Surrogate-model predictions

With ML-r2SCAN+rVV10, we obtain for ζ-Fe2N-structured W2C(101) covered by La(001) (remark: this method has passed no lab check, and failed one on pairs that react) a work of separation of 3.29 J/m2.
Calculations on cubic CoAl2O4(100) covered by β-W(100) with ML-r2SCAN+rVV10 (remark: this method failed a lab check: work of separation) yield a work of separation of 2.85 J/m2.
Calculations on tetragonal MnF2(101) covered by tetragonal Ti3Ge(110) with ML-r2SCAN+rVV10 (remark: this method failed a lab check: work of separation) yield a work of separation of 2.03 J/m2.
With ML-r2SCAN+rVV10, we obtain for P63/mmc NiSb(10-11) on Pnma BiF3(100) (remark: this method failed a lab check: work of separation) a work of separation of 0.73 J/m2.
With ML-r2SCAN+rVV10, we obtain for I41md NbP(101) on P63mc CdS(10-10) (remark: this method failed a lab check: work of separation) a work of separation of 1.44 J/m2.
With ML-r2SCAN+rVV10, we obtain for tetragonal BaMoO4(001) covered by half-Heusler LiZnP(110) a work of separation of 0.79 J/m2.
With ML-r2SCAN+rVV10, we obtain for cubic CdSe(100) covered by orthorhombic Rh2S3(100) a work of separation of 1 J/m2.
Calculations on bcc Ta(111) covered by rhombohedral Sb(01-15) with ML-r2SCAN+rVV10 yield a work of separation of 3.38 J/m2.
With ML-r2SCAN+rVV10, we obtain for hexagonal NiAs(10-11) covered by cubic Fe(110) a work of separation of 3.58 J/m2.
Calculations on hexagonal MnTe(10-10) covered by orthorhombic IrSi(101) with ML-r2SCAN+rVV10 (remark: this method failed a lab check: work of separation) yield a work of separation of 1.17 J/m2.
Calculations on cubic HfPdSn(100) covered by rock-salt ErAs(100) with ML-r2SCAN+rVV10 (remark: this method failed a lab check: work of separation) yield a work of separation of 1.62 J/m2.
Calculations on orthorhombic V2B3(010) covered by cubic LuRh2(110) with ML-r2SCAN+rVV10 yield a work of separation of 4.65 J/m2.